Approximate values: calculated results with some random noise added.

Approximate r2SCAN (VASP, relaxed, spin orbit: False) ΔE_seg (bulk reference) for the In-on-Ge defect in atomic layer 2 (site 1, next to 4 Ge atoms) of the Ge/amorphous Ni0.50Ge0.50 junction, sample 1: about 0.26 eV.
Evaluating the ΔE_seg (bulk reference) for Sb substituting for Si in atomic layer 2 of the interface between amorphous Ti0.50Si0.50 and Si (site 3, coordinated by 2 Ti and 3 Si, sample 23) with approximate HSE06+SOC gives about -0.76 eV.
For the Sb-on-Si defect in atomic layer 4 (site 1, next to 4 Si atoms) of the Si/amorphous Ti0.50Si0.50 junction, sample 11, the ΔE_seg (bulk reference) expected from approximate HSE06+SOC is about 0.06 eV.
If approximate r2SCAN (VASP, relaxed, k points: 4) is used for substitutional Al on Ge site 3 of plane 5, with 1 Ge and 3 Si nearest neighbors, in sample 13 of an amorphous Ti0.50(Si,Ge)0.50 contact to Si0.5Ge0.5, the resulting ΔE_seg (bulk reference) is about -0.18 eV.
